Approximate values from a learned model for real and hypothetical materials:

AlInAs2(001) (P-4m2) [zincblende (100)]/SnF3(100) (Fm-3m) stack by ML-r2SCAN+rVV10 (remark: this method failed a lab check) => W_sep 0.48 J m⁻²
ZnSb2S4 [R-3m, #166] by ML-r2SCAN => rigidity modulus 16.7 GPa
SrZrGe3O9 [P-4, #81] by ML-r2SCAN => static k value 11.7
ScMnAl2Zn2Ga [Fmm2, #42] by ML-r2SCAN => predicted energy gap 0.00 eV
Pd in Ru at 850 K by ML-r2SCAN => Gibbs free energy of grain boundary segregation -0.38 eV
In2AsP/amorphous Ta0.8La0.2O2.3 interface by ML-r2SCAN with hybrid band edges (remark: a learned potential made the glass; this method failed a lab check) => CBO (Ta0.8La0.2O2.3 relative to In2AsP) 2.42 eV
BP(110) (F-43m) covered by TbHg(110) (Pm-3m) by ML-r2SCAN+rVV10 with HSE06 band edges (remark: this method failed a lab check; 4f levels left out) => ΦBn 1.26 eV
CdBa2Pd [Cmcm] by ML-r2SCAN => intraband plasma frequency 2.68 eV
bilayer LaAgP2Se6 by ML-r2SCAN+rVV10 (remark: this method failed a lab check) => work of separation W_sep 0.261 J m⁻²
PrSn2F11 [Ibam] by ML-HSE06 (remark: 4f levels left out) => predicted energy gap 6.86 eV
AgCu2TaS4 [I-42m, #121] by ML-HSE06 => predicted energy gap 2.33 eV
Sr2Sc2TiTl2SiO12 [Pnma, #62] by ML-r2SCAN => hole effective mass 3.4 mₑ
YTe [P63/mmc, #194] by ML-r2SCAN+rVV10 => rigidity modulus 33.4 GPa
K(110) on a zircon-type ZrSiO4(100) substrate by ML-r2SCAN+rVV10 with HSE06 band edges => ΦBn 0.98 eV
RbSb2 [C2/m, #12], Ru substitutional on Sb by ML-HSE06 (remark: further charges may be stable) => transition level ε(+/0) measured from the VBM 0.01 eV
film of PbF2(111) (Fm-3m) on Bi2Te2S(0001) (R-3m) by ML-r2SCAN+rVV10 with HSE06 band edges => VBO (PbF2 relative to Bi2Te2S) -2.06 eV
Ca4MgZn [P4/mmm, #123] by ML-r2SCAN => bulk modulus 24.0 GPa
R3m BaTiO3(11-20) on R-3m RbErS2(10-14) by ML-r2SCAN+rVV10 with HSE06 band edges (remark: 4f levels left out) => VBO (BaTiO3 relative to RbErS2) -2.32 eV
BaAlGeH [P3m1, #156] by ML-r2SCAN => effective mass of electrons 0.33 mₑ
P2O5 [Pnma, #62], N substitutional on O by ML-r2SCAN+rVV10 with HSE06 band edges (remark: further charges may be stable) => transition level ε(0/-) measured from the VBM 2.26 eV
Rh2PtZn4 [I4/mmm, #139] by ML-r2SCAN => rigidity modulus 72 GPa
LaNdP2 [Im-3m] by ML-r2SCAN => enthalpy of formation -1.78 eV atom⁻¹
Mn3NiSn4 [P21] by ML-r2SCAN => enthalpy of formation -0.01 eV atom⁻¹
Cs14CaU7SnTe30 [C2/c, #15] by ML-r2SCAN+rVV10 => rigidity modulus 9.0 GPa